Properties predicted by machine learning for materials that may not exist (not simulated directly)

* GeF3 (R-3): ML-r²SCAN+U (remark: without LO-TO splitting) highest Γ-point phonon frequency 646 1/cm